Machine-learning estimates, not calculations

ZrNi₃(10-10)/Rh(100) stack / estimated r2SCAN+rVV10 / work of separation: 5.09 J/m²
La₁₀Si₈O₃(10-10)/RuAl(110) stack / estimated r2SCAN+rVV10 / work of separation: 3 J/m²
Ag(111)/PdSi(101) stack / estimated r2SCAN+rVV10 / work of separation: 2.06 J/m²
Ir(100)/LaOCl(001) stack / estimated r2SCAN+rVV10 (remark: this method failed a lab check: work of separation) / work of separation: 0.68 J/m²
ZrIr₃(111)/NaRhO₂(0001) stack / estimated r2SCAN+rVV10 (remark: this method failed a lab check: work of separation) / work of separation: 0.97 J/m²
NdSe(100)/Fe(110) stack / estimated r2SCAN+rVV10 / work of separation: 2.17 J/m²
Th₂N₂Te(102)/ZnAs₂(100) stack / estimated r2SCAN+rVV10 / work of separation: 0.62 J/m²
ScVO₄(110)/ScAlN₂(100) [wurtzite (11-20)] stack / estimated r2SCAN+rVV10 / work of separation: 1.32 J/m²
Fm-3m Co(100) on R-3c Ti2O3(11-20) / estimated r2SCAN+rVV10 / work of separation: 2.75 J/m²
Al(110)/Bi₂O₂Te(103) stack / estimated r2SCAN+rVV10 (remark: this method failed a lab check: work of separation) / work of separation: 1.21 J/m²
Co₂Si(001)/t-ZrO₂(101) stack / estimated r2SCAN+rVV10 (remark: this method failed a lab check: work of separation) / work of separation: 1.25 J/m²
Ga(010) coating on ZrSi(210) (FeB type) / estimated r2SCAN+rVV10 (remark: this method has passed no lab check, and failed one on pairs that react) / work of separation: 2.05 J/m²
BiInO₃(100)/BeTe(100) stack / estimated r2SCAN+rVV10 / work of separation: 1.65 J/m²
I41/amd Mo2N(100) on R-3m KErTe2(0001) / estimated r2SCAN+rVV10 (remark: this method failed a lab check: work of separation) / work of separation: 0.4 J/m²
P63/mmc Zn(0001) on Fm-3m Ag(100) / estimated r2SCAN+rVV10 / work of separation: 1.79 J/m²
P63/mmc MoSe2(0001) on R-3m KYS2(10-14) / estimated r2SCAN+rVV10 / work of separation: 0.32 J/m²